Task: estimate the ML-r2SCAN result for Cu2ZnV2Se6 (C2/m).
Answer: magnetization 0.186 T

Q: What does ML-r2SCAN give for LaPdAuIn (Cmcm, No. 63)?
A: The elastic tensor component C11 is 120 GPa.

Q: What does ML-r2SCAN give for Nb10AlV15Rh6 (R3, No. 146)?
A: The lowest unscreened intraband plasma energy over electric-field directions is 2.40 eV.

Task: estimate the ML-r2SCAN result for Rb2SnTeSe2 (C2/m, No. 12).
Answer: non-SOC r2SCAN band gap 1.67 eV

Task: estimate the ML-r2SCAN result for CrAl12 (I4/mmm, No. 139).
Answer: vibrational Helmholtz free energy at 50 K 43.6 meV per atom

Q: What does ML-r2SCAN give for Sc5Sn3Si (P6_3/mcm, No. 193)?
A: The absorptive part of the interband relative permittivity at 0.5 eV is 43.9.

Task: estimate the ML-r2SCAN+rVV10 result for Mg2Hg2BiTe8Se (P-1, No. 2) (at 300 kelvin).
Answer: median group velocity of heat-carrying phonons 1.205 km s⁻¹

Q: What does ML-r2SCAN give for Sr3Y2Ge3 (P63/mcm)?
A: The maximum Drude plasma frequency is 0.76 eV.